Surrogate-model predictions

surrogate r2SCAN+rVV10 run on Nb₃Au(110)/TiIr₃(100) stack finished: W_sep = 5.62 J/m^2
surrogate r2SCAN+rVV10 run on Au(111) on a Ti₅Si₃(10−10) substrate (remark: this method has passed no lab check, and failed one on pairs that react) finished: W_sep = 2.97 J/m^2
surrogate r2SCAN+rVV10 run on TiAl₃(112)/Nb₅Si₃(101) stack finished: W_sep = 3.53 J/m^2
surrogate r2SCAN+rVV10 run on YB₂(10-11)/K₂PtCl₆(110) stack (remark: this method failed a lab check: work of separation) finished: W_sep = 1.77 J/m^2
surrogate r2SCAN+rVV10 run on ZrSi₂(001)/BaSb₂O₆(11-20) stack (remark: this method failed a lab check: work of separation) finished: W_sep = 2.66 J/m^2
surrogate r2SCAN+rVV10 run on I4/mcm Cr5B3(101) on Fm-3m Rb2Se(110) (remark: this method failed a lab check: work of separation) finished: W_sep = 1.23 J/m^2
surrogate r2SCAN+rVV10 run on ThRh₃(110)/Dy₂O₂Te(103) stack (remark: this method failed a lab check: work of separation) finished: W_sep = 2.06 J/m^2
surrogate r2SCAN+rVV10 run on Pnma ZrPtGe(001) on I4/mcm Co2B(101) finished: W_sep = 3.86 J/m^2
surrogate r2SCAN+rVV10 run on MoSi₂(110)/Bi₂Te₂Se(0001) stack (remark: this method failed a lab check: work of separation) finished: W_sep = 1.37 J/m^2
surrogate r2SCAN+rVV10 run on CoB(001)/Cu(111) stack finished: W_sep = 3.51 J/m^2
surrogate r2SCAN+rVV10 run on TaN(10-11) [P-62m]/NiGe(001) stack finished: W_sep = 2.51 J/m^2
surrogate r2SCAN+rVV10 run on Pm-3m YZn(100) on Pm-3n Nb3Au(110) finished: W_sep = 3.57 J/m^2
surrogate r2SCAN+rVV10 run on Mo₂B(001)/InGaP₂(001) [zincblende (100)] stack (remark: this method failed a lab check: work of separation) finished: W_sep = 3.6 J/m^2
surrogate r2SCAN+rVV10 run on P42/mnm TaO2(101) on P21/c MoO2(010) finished: W_sep = 2.28 J/m^2
surrogate r2SCAN+rVV10 run on KZnF₃(100)/PbZrO₃(001) stack finished: W_sep = 1.67 J/m^2
surrogate r2SCAN+rVV10 run on P-3m1 Ge2As2Te5(0001) on P63/mmc GaS(0001) finished: W_sep = 0.22 J/m^2
surrogate r2SCAN+rVV10 run on K(110)/Pt₃Ge₂(100) stack finished: W_sep = 1.48 J/m^2
surrogate r2SCAN+rVV10 run on Ir(111) on an YAlO₃(001) substrate (remark: this method failed a lab check: a work of adhesion's change between two substrates) finished: W_sep = 1.59 J/m^2
surrogate r2SCAN+rVV10 run on PdCoO₂(01-12)/Pb₂OClF(001) stack (remark: this method failed a lab check: work of separation) finished: W_sep = 0.94 J/m^2
surrogate r2SCAN+rVV10 run on CaCN₂(01-12)/KCuO₂(110) stack finished: W_sep = 0.42 J/m^2
surrogate r2SCAN+rVV10 run on TiSi₂(010) [Fddd]/fcc Co(100) stack finished: W_sep = 4.39 J/m^2
surrogate r2SCAN+rVV10 run on Ca(001) on a NbO(110) substrate (remark: this method has passed no lab check, and failed one on pairs that react) finished: W_sep = 2.02 J/m^2
surrogate r2SCAN+rVV10 run on Immm CsS(101) on Pbca HfO2(011) finished: W_sep = 0.74 J/m^2
surrogate r2SCAN+rVV10 run on V(100)/SrF₂(111) stack (remark: this method failed a lab check: work of separation) finished: W_sep = 0.71 J/m^2
surrogate r2SCAN+rVV10 run on RuAl(110) on a Nb₂C(01−12) substrate (remark: this method has passed no lab check, and failed one on pairs that react) finished: W_sep = 3.77 J/m^2
surrogate r2SCAN+rVV10 run on Cr₃C(010)/LaRu₂(111) stack finished: W_sep = 3.77 J/m^2
surrogate r2SCAN+rVV10 run on Ta₂N(11-2-1)/Ti₂O(01-11) stack finished: W_sep = 4.33 J/m^2
surrogate r2SCAN+rVV10 run on Ti₂N(210)/ThP(100) stack finished: W_sep = 2.35 J/m^2
surrogate r2SCAN+rVV10 run on NiMnSb(100)/Ta₂N(11-2-1) stack finished: W_sep = 3.48 J/m^2
surrogate r2SCAN+rVV10 run on Ce(001) on SrO(110) (rock salt structure) (remark: this method failed a lab check: a work of adhesion's change between two substrates) finished: W_sep = 1.78 J/m^2
surrogate r2SCAN+rVV10 run on Li₂AgSb(110)/Ca₃SiO(100) stack finished: W_sep = 1.02 J/m^2
surrogate r2SCAN+rVV10 run on Fd-3m Bi2Ru2O7(111) on Fm-3m HfO2(111) (remark: this method failed a lab check: work of separation) finished: W_sep = 2.1 J/m^2